Estimates, from a fitted model

Each compound, then its ML-estimated shear modulus [gigapascals]
Pt<sub>4</sub>Sb<sub>9</sub>Sn<sub>3</sub> is 40.4
Ti2BS is 110
MnRbS<sub>3</sub>Yb is 18.3
SiSnTi<sub>2</sub> is 64
Al<sub>4</sub>NaNdS<sub>8</sub> is 22.3
Gd3Tl5 is 21.9
FeMnNi (Fm-3m) is 58
NdGa0.92Fe0.08O3 is 83
FI is 7.2
Au<sub>2</sub>Ba<sub>5</sub>O<sub>8</sub> is 37.5
P<sub>2</sub>Te is 19.7
Gd<sub>0.85</sub>Yb<sub>0.15</sub> is 18.2
Pd<sub>2</sub>Si<sub>2</sub>Tm is 53
AlCr<sub>2</sub>O is 81
Au<sub>3</sub>Cd<sub>3</sub>F<sub>18</sub>Fe is 15.8
Ag<sub>3</sub>Cd<sub>3</sub>P<sub>7</sub>Pr<sub>4</sub> is 39.1
GdMg6Sn6 is 25.4
I12S29 is 6.2
FeNi<sub>2</sub>Sb<sub>2</sub>Zn is 47.6
Pb<sub>0.67</sub>Sn<sub>0.33</sub>O is 20.4
Y<sub>0.92</sub>La<sub>0.08</sub> is 22.9
Cd<sub>0.8</sub>Mg<sub>0.2</sub>S is 17.3
Ca<sub>0.081</sub>Mg<sub>0.0297</sub>Al<sub>1.9</sub>Fe<sub>2.925</sub>Si<sub>3</sub>Ni<sub>0.0393</sub>O<sub>12</sub> (Ia-3d) is 93
ZrC<sub>0.235</sub>O<sub>0.705</sub> is 111